At the ML-r2SCAN level, LaRh in contact with a-Al₂O₃ (remark: a learned potential made the glass) shows a W_sep (unrelaxed) of 2.33 J m-2. According to ML-r2SCAN, largely disordered Hf3La on amorphous Al2O3 (remark: a learned potential made the glass) has a W_sep (unrelaxed) of 4.09 J m-2. According to ML-r2SCAN, Os₃Ir in contact with a-HfO₂ (remark: a learned potential made the glass) has a W_sep (unrelaxed) of 2.17 J m-2. According to ML-r2SCAN, AlNb in contact with a-HfO₂ (remark: a learned potential made the glass) has a W_sep (unrelaxed) of 2.15 J m-2. According to ML-r2SCAN, Ga3In on amorphous ZrO2 (remark: a learned potential made the glass) has a W_sep (unrelaxed) of 0.65 J m-2. According to ML-r2SCAN, HfTi in contact with a-HfO₂, interfacial oxygen 4.5 nm⁻² (remark: a learned potential made the glass) has a W_sep (unrelaxed) of 3.72 J m-2. At the ML-r2SCAN level, NiW in contact with a-ZrO₂ (remark: a learned potential made the glass) shows a W_sep (unrelaxed) of 2.56 J m-2. At the ML-r2SCAN level, crystalline Ag3Ti on amorphous HfO2 (remark: a learned potential made the glass) shows a W_sep (unrelaxed) of 2.25 J m-2. At the ML-r2SCAN level, IrNi on amorphous Al2O3 (remark: a learned potential made the glass) shows a W_sep (unrelaxed) of 1.60 J m-2. At the ML-r2SCAN level, ZrSi₃ in contact with a-HfSiO₄, interfacial oxygen 7 nm⁻² (remark: a learned potential made the glass) shows a W_sep (unrelaxed) of 1.79 J m-2. According to ML-r2SCAN, crystalline Mg in contact with a-Al₂O₃ (remark: a learned potential made the glass) has a W_sep (unrelaxed) of 1.77 J m-2. At the ML-r2SCAN level, Rh₃Ir in contact with a-ZrO₂ (remark: a learned potential made the glass) shows a W_sep (unrelaxed) of 1.76 J m-2. According to ML-r2SCAN, FeSb in contact with a-HfSiO₄, interfacial oxygen 7 nm⁻² (remark: a learned potential made the glass) has a W_sep (unrelaxed) of 1.18 J m-2. According to ML-r2SCAN, La₃Ir in contact with a-ZrO₂, interfacial oxygen 4.5 nm⁻² (remark: a learned potential made the glass) has a W_sep (unrelaxed) of 3.92 J m-2. According to ML-r2SCAN, AuLa on amorphous HfO2 with 4.5 O/nm² between them (remark: a learned potential made the glass) has a W_sep (unrelaxed) of 3.44 J m-2. According to ML-r2SCAN, IrMo in contact with a-ZrO₂ (remark: a learned potential made the glass) has a W_sep (unrelaxed) of 2.97 J m-2. At the ML-r2SCAN level, crystalline Ta₃AlN₄ in contact with a-SiO₂ (remark: a learned potential made the glass) shows a W_sep (unrelaxed) of 1.19 J m-2. At the ML-r2SCAN level, largely disordered Ti₃Si in contact with a-HfO₂ (remark: a learned potential made the glass) shows a W_sep (unrelaxed) of 3.94 J m-2. At the ML-r2SCAN level, Pb3Si on amorphous HfO2 (remark: a learned potential made the glass) shows a W_sep (unrelaxed) of 0.39 J m-2. According to ML-r2SCAN, crystalline W₃NbRh₄ in contact with a-HfO₂, interfacial oxygen 4.5 nm⁻² (remark: a learned potential made the glass) has a W_sep (unrelaxed) of 3.15 J m-2. According to ML-r2SCAN, Nb₃Al in contact with a-HfO₂ (remark: a learned potential made the glass) has a W_sep (unrelaxed) of 2.47 J m-2. According to ML-r2SCAN, crystalline Ga3Sc on amorphous Al2O3 (remark: a learned potential made the glass) has a W_sep (unrelaxed) of 1.65 J m-2. At the ML-r2SCAN level, crystalline ReZr on amorphous Al2O3 with 7 O/nm² between them (remark: a learned potential made the glass) shows a W_sep (unrelaxed) of 2.87 J m-2. At the ML-r2SCAN level, Mg₃Mo in contact with a-ZrO₂ (remark: a learned potential made the glass) shows a W_sep (unrelaxed) of 2.02 J m-2. According to ML-r2SCAN, NbY on amorphous HfO2 (remark: a learned potential made the glass) has a W_sep (unrelaxed) of 3.54 J m-2. At the ML-r2SCAN level, Ru₃Os in contact with a-SiO₂ (remark: a learned potential made the glass) shows a W_sep (unrelaxed) of 0.87 J m-2. According to ML-r2SCAN, Ag₃Mo in contact with a-SiO₂ (remark: a learned potential made the glass) has a W_sep (unrelaxed) of 0.20 J m-2. At the ML-r2SCAN level, Rh₃Pd in contact with a-ZrO₂, interfacial oxygen 2 nm⁻² (remark: a learned potential made the glass) shows a W_sep (unrelaxed) of 1.91 J m-2. At the ML-r2SCAN level, crystalline Pd3Zr on amorphous HfSiO4 with 2 O/nm² between them (remark: a learned potential made the glass) shows a W_sep (unrelaxed) of 2.31 J m-2. At the ML-r2SCAN level, MgIr on amorphous Al2O3 (remark: a learned potential made the glass) shows a W_sep (unrelaxed) of 2.06 J m-2. At the ML-r2SCAN level, crystalline V₃WN₄ in contact with a-SiO₂ (remark: a learned potential made the glass) shows a W_sep (unrelaxed) of 0.74 J m-2. At the ML-r2SCAN level, Be₃In in contact with a-HfSiO₄ (remark: a learned potential made the glass) shows a W_sep (unrelaxed) of 1.40 J m-2.